Machine-learning estimates, not calculations

compound, symmetry, case, theory, remark, result
diamond cubic Si, Fd-3m, As on Si's site next to interstitial Mn, surrogate DFT-HSE06, shallow levels aren't counted, (1+/2+) thermodynamic transition level above the valence band edge 0.58 eV
HfO2, Pca21, interstitial Hf next to interstitial Mn, ML-estimated DFT-HSE06, shallow levels aren't counted, (3-/2-) thermodynamic transition level above the valence band edge 5.41 eV
monoclinic HfO4Zr, "Pc, No. 7", "complex of a substitutional tantalum impurity at the zirconium site and an oxygen self-interstitial, compositionally ordered alloy", ML-DFT-HSE06, shallow levels aren't counted, (5-/3-) thermodynamic transition level above the valence band edge 5.44 eV
monoclinic Ga2O3, -, complex of a substitutional chlorine impurity at the oxygen site and a substitutional molybdenum impurity at the gallium site, ML-DFT-HSE06, shallow levels aren't counted, (3+/4+) thermodynamic transition level above the valence band edge 1.02 eV